Properties predicted by machine learning (not simulated directly)

According to ML-r2SCAN+rVV10, amorphous Si35Ga27S22Se16 (remark: a learned potential made the glass) has a density of 3.54 g/cm³. According to ML-r2SCAN+rVV10, amorphous Al0.55Ge0.32W0.13O0.796N0.706 (remark: a learned potential made the glass) has a density of 4.62 g/cm³. According to ML-r2SCAN+rVV10, amorphous Ta62La27Sr11 oxide (remark: a learned potential made the glass) has a density of 7.18 g/cm³. According to ML-r2SCAN+rVV10, amorphous 60Y2O3–40Al2O3 (mol%) (remark: a learned potential made the glass) has a density of 4.45 g/cm³. At the ML-r2SCAN+rVV10 level, amorphous P0.53Si0.47O1.133N0.755 (remark: a learned potential made the glass) shows a density of 2.71 g/cm³. At the ML-r2SCAN+rVV10 level, amorphous Sr76Mg24 oxide (remark: a learned potential made the glass) shows a density of 4.18 g/cm³. According to ML-r2SCAN+rVV10, amorphous Al36Zr32Mg23Hf9 oxide (remark: a learned potential made the glass) has a density of 4.73 g/cm³. At the ML-r2SCAN+rVV10 level, amorphous Bi68W10S22 (remark: a learned potential made the glass) shows a density of 7.70 g/cm³. According to ML-r2SCAN+rVV10, amorphous 51.2HfO2–17.1La2O3–26.8TiO2–4.9Al2O3 (mol%) (remark: a learned potential made the glass) has a density of 6.92 g/cm³. At the ML-r2SCAN+rVV10 level, amorphous Hf0.92Ca0.08O1.469N0.301 (remark: a learned potential made the glass) shows a density of 9.24 g/cm³. At the ML-r2SCAN+rVV10 level, amorphous Si25Se32Te43 (remark: a learned potential made the glass) shows a density of 4.19 g/cm³. At the ML-r2SCAN+rVV10 level, amorphous 47ZnO–25SiO2–22TiO2–6GeO2 (mol%) (remark: a learned potential made the glass) shows a density of 4.15 g/cm³.